# Approximate values from a learned model for known or invented materials (not simulated directly)

rhombohedral Ca2Nb15O32 [R-3]
functional: ML-r²SCAN
remark: without LO-TO splitting
highest optical phonon frequency at Γ: 800 cm⁻¹

hexagonal ScMo2N3 [P6_3/mmc]
functional: ML-r²SCAN
remark: without LO-TO splitting
highest optical phonon frequency at Γ: 650 cm⁻¹